# Surrogate-model predictions for real and hypothetical materials

[ML-r²SCAN] In8Ni3Zr3 (C2/m): imaginary part of the interband dielectric function at 1.25 eV = 30.3
[ML-r²SCAN] AlCe2 (P6_3/mmc): imaginary part of the interband dielectric function at 1.25 eV = 38.6
[ML-r²SCAN] Mn5As (Cmmm): imaginary part of the interband dielectric function at 1.25 eV = 24.7
[ML-r2SCAN+rVV10] In3Se4 (Cmmm): imaginary part of the interband dielectric function at 1.25 eV = 1.30
[ML-r²SCAN] La3Y3HfTa8Fe (Pmmm): imaginary part of the interband dielectric function at 1.25 eV = 36.7
[ML-r²SCAN] In3Sr (Cmcm): imaginary part of the interband dielectric function at 1.25 eV = 35.7
[ML-r²SCAN] Pt3Pd12Sn (Amm2): imaginary part of the interband dielectric function at 1.25 eV = 38.4
[ML-r²SCAN] Hf2N (P-3m1): imaginary part of the interband dielectric function at 1.25 eV = 16.3
[ML-r²SCAN] IrCu6Ba2Si (Fm-3m): imaginary part of the interband dielectric function at 1.25 eV = 10.9
[ML-r²SCAN] Nb7Sc7HfTmAs8 (Pnma): imaginary part of the interband dielectric function at 1.25 eV = 27.2
[ML-r²SCAN] Nd3Nb2Zn6RuAu7 (P4/nmm): imaginary part of the interband dielectric function at 1.25 eV = 32.2
[ML-r²SCAN] GaPd4La (F-43m): imaginary part of the interband dielectric function at 1.25 eV = 29.5
[ML-r²SCAN] Pd3Bi9La (C2/m): imaginary part of the interband dielectric function at 1.25 eV = 42.7
[ML-r²SCAN] InZnHo4 (Pccm): imaginary part of the interband dielectric function at 1.25 eV = 29.9
[ML-r²SCAN] IrCrMg4La2 (C2): imaginary part of the interband dielectric function at 1.25 eV = 29.0
[ML-r²SCAN] AlRh2W (Amm2): imaginary part of the interband dielectric function at 1.25 eV = 27.9
[ML-r²SCAN] AuPdBa4N2 (Amm2): imaginary part of the interband dielectric function at 1.25 eV = 7.8
[ML-r²SCAN] Au2CoCa8 (C2/m): imaginary part of the interband dielectric function at 1.25 eV = 22.7
[ML-r²SCAN] Rh8AgNb3Ta (Aem2): imaginary part of the interband dielectric function at 1.25 eV = 37.5
[ML-r²SCAN] RhTa4C3 (P6_3/mmc): imaginary part of the interband dielectric function at 1.25 eV = 35.9
[ML-r²SCAN] ScZrRuGa (F-43m): imaginary part of the interband dielectric function at 1.25 eV = 31.0
[ML-r²SCAN] Mg2TaZr4O9 (P4/mmm): imaginary part of the interband dielectric function at 1.25 eV = 5.76
[ML-r²SCAN] Sn3Zn4MgLa2 (P-4m2): imaginary part of the interband dielectric function at 1.25 eV = 31.1
[ML-r²SCAN] CoGa16ZnAl3Mg3 (P1): imaginary part of the interband dielectric function at 1.25 eV = 67
[ML-r²SCAN] NaNb3O6F3 (C2/m): imaginary part of the interband dielectric function at 1.25 eV = 0.237
[ML-r²SCAN] Sn3GaPd4Y2 (P-4m2): imaginary part of the interband dielectric function at 1.25 eV = 18.3
[ML-r²SCAN] Y4RhSn (I4/mmm): imaginary part of the interband dielectric function at 1.25 eV = 24.6
[ML-r²SCAN] Mg3Pd3Si7 (Amm2): imaginary part of the interband dielectric function at 1.25 eV = 25.4
[ML-r²SCAN] PrN2Ta2 (P4/nmm): imaginary part of the interband dielectric function at 1.25 eV = 20.8
[ML-r²SCAN] RhCoMg2As2 (Ibam): imaginary part of the interband dielectric function at 1.25 eV = 15.2
[ML-r²SCAN] Pd6Cu5Mg (Cmmm): imaginary part of the interband dielectric function at 1.25 eV = 30.7
[ML-r2SCAN+rVV10] S2LaIn2Sb4 (C2/m): imaginary part of the interband dielectric function at 1.25 eV = 14.3